Estimated by a model fitted to DFT

Calculations on a vacancy–Te defect pair (V_Si–Te_C) in 4H-SiC (space group P6_3mc, no. 186) with ML-predicted HSE06 yield a binding energy (positive if they attract) (Te_C(0) + v_Si(-2) → Te_C–v_Si(-2)) of 5.78 eV.
Calculations on an O–Te defect pair (O_i–Te_O) in monoclinic ZrO2 with ML-HSE06 (remark: shallow levels aren't counted) yield a transition level above valence band (0/-2) of 2.9 eV.
Calculations on interstitial vanadium adjacent to interstitial K in bixbyite Y2O3 with ML-estimated HSE06 (remark: shallow levels aren't counted) yield a transition level above valence band (+1/0) of 4.86 eV.
With estimated HSE06, we obtain for an O–Fe defect pair (O_i–Fe_i) in c-BN (remark: shallow levels aren't counted) a transition level below conduction band (+2/+1) of 4.3 eV.
With estimated HSE06, we obtain for a Sn–Ni defect pair (Sn_C–Ni_C) in cubic diamond (C) a binding energy (positive if they attract) (Ni_C(+1) + Sn_C(0) → Ni_C–Sn_C(+1)) of 1.68 eV.
Calculations on a H–Sn defect pair (H_i–Sn_Si) in beta-Si3N4 (space group P6_3/m, no. 176) with ML-predicted HSE06 yield a binding energy (positive if they attract) (Sn_Si(-2) + H_i(-1) → Sn_Si–H_i(-3)) of -0.71 eV.
With ML-predicted HSE06, we obtain for a Co–Si defect pair (Co_i–Si_Al) in theta-Al2O3 a binding energy (positive if they attract) (Si_Al(+1) + Co_i(+2) → Si_Al–Co_i(+3)) of -1.14 eV.
Calculations on Be on Ga's site next to interstitial Cr in wurtzite GaN (space group P63mc) with estimated HSE06 yield a binding energy (positive if they attract) (Be_Ga(-1) + Cr_i(+1) → Be_Ga–Cr_i(0)) of 1.42 eV.
Calculations on a Mn–Ni defect pair (Mn_i–Ni_Zn) in zinc-blende ZnS with ML-estimated HSE06 (remark: shallow levels aren't counted) yield a transition level above valence band (+1/0) of 1.79 eV.
Calculations on a Na–W defect pair (Na_i–W_La) in A-La2O3 with estimated HSE06 (remark: shallow levels aren't counted) yield a transition level above valence band (0/-1) of 4.45 eV.
With ML-estimated HSE06, we obtain for a P–O defect pair (P_Si–O_Si) in Si a binding energy (positive if they attract) (O_Si(-1) + P_Si(+1) + e⁻ → O_Si–P_Si(-1)) of 1.75 eV.
With ML-HSE06, we obtain for an As–Ag defect pair (As_O–Ag_Zr) in zircon (ZrSiO4) a binding energy (positive if they attract) (Ag_Zr(-2) + As_O(+2) → Ag_Zr–As_O(0)) of 3.76 eV.
Calculations on a Sc–K defect pair (Sc_Al–K_Al) in AlN with ML-HSE06 (remark: shallow levels aren't counted) yield a transition level above valence band (-1/-2) of 1.98 eV.
Calculations on a N–I defect pair (N_O–I_O) in anatase TiO2 with surrogate HSE06 yield a binding energy (positive if they attract) (between neutral defects) of 2.06 eV.
Calculations on a Mg–Cu defect pair (Mg_Zr–Cu_Hf) in ordered Hf0.5Zr0.5O2 (space group Pc, no. 7) (ordered arrangement of the alloy atoms) with estimated HSE06 yield a binding energy (positive if they attract) (Cu_Hf(0) + Mg_Zr(0) → Cu_Hf–Mg_Zr(0)) of 1.38 eV.
With ML-predicted HSE06, we obtain for diffusion of interstitial Cr in bulk 2H-WSe2 (q = +3) a migration barrier of 1.32 eV.
Calculations on F on As's site next to Mg on Ga's site in zinc-blende GaAs (space group F-43m) with ML-estimated HSE06 (remark: shallow levels aren't counted) yield a transition level above valence band (0/-1) of 0.96 eV.
With estimated r²SCAN, we obtain for diffusion of interstitial Mn in CdTe (q = +2) a migration barrier of 0.67 eV.
With ML-estimated HSE06, we obtain for a Cr–Nb defect pair (Cr_i–Nb_Mg) in MgO a binding energy (positive if they attract) (Fermi level at mid-gap) of -0.31 eV.
With ML-estimated HSE06, we obtain for a B–Ag defect pair (B_Ge–Ag_Ge) in Ge a binding energy (positive if they attract) (Fermi level at mid-gap) of -0.04 eV.
With ML-estimated r²SCAN, we obtain for diffusion of interstitial Hf in rhombohedral YOF (q = +2) a migration barrier of 1.8 eV.
Calculations on a Cu–C defect pair (Cu_i–C_i) in m-HfO2 with ML-estimated HSE06 yield a binding energy (positive if they attract) (C_i(-2) + Cu_i(+1) → C_i–Cu_i(-1)) of 1.5 eV.
Calculations on a H–Ca defect pair (H_i–Ca_Cu) in cuprite (Cu2O) with ML-HSE06 (remark: shallow levels aren't counted) yield a transition level above valence band (+1/0) of 0.67 eV.
With ML-predicted HSE06, we obtain for Zr migration by the interstitial mechanism in WS2 (space group P63/mmc) (bulk 2H, charge +1) a migration barrier of 1.79 eV.
Calculations on vacancy-mediated Ca diffusion on the Ga sublattice in GaSb (q = -4) with ML-estimated HSE06 yield a migration barrier of 2.18 eV.
Calculations on vacancy-mediated Mo diffusion on the Ta sublattice in rock-salt TaC with surrogate r²SCAN yield a migration barrier of 4.99 eV.
With surrogate HSE06, we obtain for a Na–Ni defect pair (Na_i–Ni_Ga) in β-Ga2O3 (remark: shallow levels aren't counted) a transition level above valence band (+2/+1) of 0.66 eV.
Calculations on Mg on Zn's site next to Mo on Zn's site in wurtzite ZnO (space group P63mc) with surrogate HSE06 yield a binding energy (positive if they attract) (Mg_Zn(0) + Mo_Zn(+1) → Mg_Zn–Mo_Zn(+1)) of 0.01 eV.
With ML-predicted HSE06, we obtain for a vacancy–Sc defect pair (V_Sc–Sc_O) in cubic Sc2O3 a binding energy (positive if they attract) (between neutral defects) of 10.59 eV.
Calculations on diffusion of interstitial H in α-quartz GeO2 (q = -1) with ML-predicted r²SCAN yield a migration barrier of 0.67 eV.
With ML-estimated HSE06, we obtain for a N–F defect pair (N_i–F_i) in ceria (CeO2) (space group Fm-3m, no. 225) a binding energy (positive if they attract) (F_i(-1) + N_i(-1) → F_i–N_i(-2)) of 0.3 eV.
With surrogate HSE06, we obtain for Nb on Ca's site next to a vacancy of Ca in CaF2 (space group Fm-3m) (remark: shallow levels aren't counted) a transition level above valence band (-2/-3) of 9.28 eV.